Surrogate-model predictions

estimated r²SCAN+rVV10 predicts that a film of cubic ZrRh3(110) on rhombohedral Bi3Se4(0001) has a work of separation (WoS) of 2.82 J/m².

estimated r²SCAN+rVV10 predicts that a film of tetragonal NbP(101) on hexagonal Ru(10-11) has a work of separation (WoS) of 4.88 J/m².

estimated r²SCAN+rVV10 predicts that a film of orthorhombic Nb3B4(001) on anti-Ruddlesden-Popper Ca4P2O(001) (remark: this method failed a lab check: work of separation) has a work of separation (WoS) of 1.6 J/m².

estimated r²SCAN+rVV10 gives a film of hexagonal Zn(0001) on pyrochlore Gd2Ti2O7(100) (remark: this method failed a lab check: work of separation) a work of separation (WoS) of 0.56 J/m².

estimated r²SCAN+rVV10 predicts that a film of orthorhombic InVO4(010) on orthorhombic Ba2ZnSb2(011) has a work of separation (WoS) of 1.43 J/m².

estimated r²SCAN+rVV10 predicts that a film of fluorite-type NiSi2(111) on orthorhombic Ca2SnO4(111) (remark: this method failed a lab check: work of separation) has a work of separation (WoS) of 1.64 J/m².

estimated r²SCAN+rVV10 predicts that a film of tetragonal Sr4P2O(101) on stannite Cu2CdSnTe4(001) has a work of separation (WoS) of 0.95 J/m².

estimated r²SCAN+rVV10 gives Fm-3m CoSi2(110) on Pnma Ni2Ge(001) a work of separation (WoS) of 4.2 J/m².

estimated r²SCAN+rVV10 gives a film of hexagonal WC(10-10) on cubic RbCaF3(100) (remark: this method failed a lab check: work of separation) a work of separation (WoS) of 0.38 J/m².

estimated r²SCAN+rVV10 gives a film of bcc W(100) on tetragonal SnF4(001) (remark: this method failed a lab check: work of separation) a work of separation (WoS) of 2.26 J/m².

estimated r²SCAN+rVV10 gives I-4 ZnIn2Te4(100) on P-43m Cu3TaTe4(100) a work of separation (WoS) of 0.62 J/m².

estimated r²SCAN+rVV10 predicts that a film of hexagonal TaB2(10-11) on MoSi2-type TaNi2(110) has a work of separation (WoS) of 4.36 J/m².